According to ML-r2SCAN+rVV10 with HSE06 band edges, the B6P(10-11)/BAs(110) heterojunction has a valence band offset of B6P with respect to BAs of -1.5 eV.

According to ML-r2SCAN+rVV10 with HSE06 band edges, Fm-3m HoN(100) on P-1 HfZrO4(001) [baddeleyite (001)] (remark: 4f levels left out) has a valence band offset of HoN with respect to HfZrO4 of 2.5 eV.

At the ML-r2SCAN+rVV10 with HSE06 band edges level, the BaMg2As2(0001)/SiO2(101) [P4_12_12] heterojunction, coincidence cell 2 shows a valence band offset of BaMg2As2 with respect to SiO2 of 4.1 eV.

At the ML-r2SCAN+rVV10 with HSE06 band edges level, the KHoS2(10-11)/Si(110) heterojunction (remark: 4f levels left out) shows a valence band offset of KHoS2 with respect to Si of -1.8 eV.